Surrogate-model predictions

[estimated HSE] theta-aluminum oxide, F_O–Ge_Al pair: E_b (F_O[+1] + Ge_Al[−1] ⇌ (F_O-Ge_Al)[0], positive = bound) = 1.8 eV
[surrogate HSE] beta-gallium(III) oxide, Sn_Ga–Coᵢ pair: E_b (Fermi level at the conduction band minimum, positive = bound) = -0.43 eV
[estimated HSE] baddeleyite-type hafnia, Fe_Hf–Hf_O pair: E_b (Fe_Hf[0] + Hf_O[+6] ⇌ (Fe_Hf-Hf_O)[+6], positive = bound) = 1.65 eV
[estimated HSE] gallium antimonide (GaSb), Hf_Ga–Re_Ga pair: E_b (Hf_Ga[+1] + Re_Ga[−1] ⇌ (Hf_Ga-Re_Ga)[0], positive = bound) = 0.35 eV
[ML-predicted HSE] 4H-SiC (space group P63mc), Cl on C's site next to Sn on C's site (remark: shallow levels aren't counted): charge-state transition level (+2/+3) under the CBM = 1.35 eV
[ML-estimated HSE] gallium(III) nitride (GaN), I_N–Feᵢ pair (remark: shallow levels aren't counted): charge-state transition level (+2/+3) referenced to the VBM = 1.44 eV
[estimated HSE] diamond cubic Si (space group Fd-3m), C on Si's site next to vanadium (V, which isn't a vacancy) on Si's site (remark: shallow levels aren't counted): charge-state transition level (0/+1) referenced to the VBM = 0.18 eV
[ML-estimated HSE] α-quartz silicon dioxide, As_O–F_O pair (remark: shallow levels aren't counted): charge-state transition level (−2/0) referenced to the VBM = 6.46 eV
[ML-estimated HSE] beta-silicon nitride, V_Si–Kᵢ pair (remark: shallow levels aren't counted): charge-state transition level (−2/−1) referenced to the VBM = 2.34 eV
[surrogate r²SCAN] cadmium telluride (CdTe), Fᵢ migration, +1 charge state: migration barrier = 0.72 eV
[ML-HSE] germanium (Ge), Mg_Ge–P_Ge pair: E_b (Fermi level at the conduction band minimum, positive = bound) = 1.09 eV
[ML-predicted HSE] 2H-MoS2 (space group P63/mmc), vacancy of Mo next to interstitial Cl: E_b (V_Mo[−1] + Clᵢ[+1] ⇌ (V_Mo-Clᵢ)[0], positive = bound) = 2.1 eV
[ML-predicted HSE] rutile TiO2 (space group P42/mnm), Sr on Ti's site next to Y on Ti's site: E_b (Fermi level in the middle of the gap, positive = bound) = -0.15 eV
[ML-predicted HSE] monoclinic zirconium dioxide (space group P2₁/c, #14), Mo_Zr–Ti_Zr pair: E_b (Mo_Zr[+2] + Ti_Zr[+1] ⇌ (Mo_Zr-Ti_Zr)[+3], positive = bound) = -0.1 eV
[estimated HSE] Si2N2O (space group Cmc21), Mo on Si's site next to interstitial F: E_b (neutral defects, positive = bound) = 2.99 eV
[surrogate HSE] hexagonal lanthana, Feᵢ–Oᵢ pair (remark: shallow levels aren't counted): charge-state transition level (+1/+2) referenced to the VBM = 1.87 eV
[ML-estimated HSE] HZO (HfZrO₄) (space group Pc, #7), Al_Zr–Mg_Zr pair, ordered mixed crystal (remark: shallow levels aren't counted): charge-state transition level (−1/0) referenced to the VBM = 1.2 eV
[surrogate HSE] zircon (ZrSiO₄), Sc_Si–Liᵢ pair (remark: shallow levels aren't counted): charge-state transition level (0/+1) referenced to the VBM = 0.45 eV
[surrogate r²SCAN] zinc telluride (ZnTe), tin–vacancy pair moving on the zinc sublattice, neutral: migration barrier = 1.5 eV
[estimated r²SCAN] AlAs (space group F-43m), Ta migration by the interstitial mechanism, zinc-blende, charge +1: migration barrier = 1.84 eV
[ML-estimated HSE] bixbyite indium(III) oxide (space group Ia3̄, #206), Be_In–Ti_In pair: E_b (Be_In[−1] + Ti_In[+1] ⇌ (Be_In-Ti_In)[0], positive = bound) = 0.48 eV
[ML-HSE] ZnSe (space group F-43m), Y migration by the vacancy mechanism, zinc-blende, on Zn's site, paired with a vacancy of Zn, charge -1: migration barrier = 1.61 eV
[ML-predicted HSE] Cu2O (space group Pn-3m), Na on Cu's site next to Nb on Cu's site: E_b (Na_Cu[0] + Nb_Cu[+2] ⇌ (Na_Cu-Nb_Cu)[+2], positive = bound) = 0.26 eV
[ML-estimated HSE] bixbyite yttria, Liᵢ–Mnᵢ pair (remark: shallow levels aren't counted): charge-state transition level (−1/0) referenced to the VBM = 5.65 eV